scandium titanium nitride Sc2Ti3N6 [C2/m], (10-1) face
functional: ML-DFT (r2SCAN)
surface energy: 1.2 J/m2

Ac3Pu2AgSe5 [R-3c], (10-11) surface
functional: ML-DFT (r2SCAN)
surface energy: 0.7 J/m2

Sb [R-3m], dilute-limit Ta incorporation
functional: ML-r2SCAN+rVV10
heat of solution from its element: 2.3 eV

a-C60H40 (ρ = 1.958 g/cm³)
functional: ML-r2SCAN+rVV10
remark: a learned potential made the glass
formation energy: 0.2 eV/atom

LaBO3 (101)/BaCl2 (100) interface
functional: ML-r2SCAN+rVV10 with HSE06 band edges
valence offset (film less substrate): 0.5 eV

a-Al0.9Lu0.1O1.5/4H-SiC interface
functional: ML-r2SCAN with hybrid band edges
remark: a learned potential made the glass; this method failed a lab check
electron barrier: 0.9 eV

Hf [P63/mmc], dilute-limit Al incorporation
functional: ML-DFT (r2SCAN)
heat of solution from its element: -0.6 eV

P-3m1 TiS2(0001) on Fm-3m Cs2PtCl6(111)
functional: ML-r2SCAN+rVV10 with HSE06 band edges
valence offset (film less substrate): 1.4 eV

SnS2 [R-3m], Cl on S's site
functional: ML-hybrid DFT (HSE06)
remark: further charges may be stable
transition level above valence band (+1/0): 2.1 eV

FeAsO4 [I41md], (100) face
functional: ML-r2SCAN+U
ionization energy: 7.8 eV

RuPS [P21/c], F(S) defect
functional: ML-r2SCAN with HSE06 band edges
remark: further charges may be stable
transition level above valence band (+1/0): 0.5 eV

yttrium technetium germanide YTc5Ge [Amm2]
functional: ML-DFT (r2SCAN)
shear modulus: 59 GPa